Formula  Symmetry  Case  Theory  Remark  Result
Na4PbSi2Se6  C2  (201) surface, from the bulk band edges  ML-DFT-HSE06  -  ionisation energy 5.09 eV
film of β-ZrMo2O8(20-1) on orthorhombic AlGaN2(010) [wurtzite (10-10)]  -  -  ML-r²SCAN+rVV10 with HSE06 band edges  -  VBM of ZrMo2O8 relative to AlGaN2 -1.75 eV
AgHg2VO4  Pbam  (110) surface  ML-DFT-r2SCAN  -  surface energy γ 0.34 J/m2
amorphous Nb61Y25Zr14 oxynitride with 31% N  -  -  ML-r²SCAN with HSE06's shift  a learned potential made the glass; this method failed a lab check  predicted optical gap E_opt from Tauc extrapolation 3.27 eV
ZnS(001)–TiCr2 interface  -  -  ML-DFT-r2SCAN  -  interface energy 0.22 J/m2
BiSiSe3  R-3  N-for-Se substitution (NSe)  ML-r²SCAN+rVV10 with HSE06 band edges  further charges may be stable  charge-state transition level (0/-) referenced to the VBM 0.01 eV
C18H34N4O10U  P-1  -  ML-r²SCAN and r²SCAN+rVV10  -  static dielectric constant ε_0 4.44
WCoNi2  Amm2  -  ML-DFT-r2SCAN  -  predicted energy gap 0.00 eV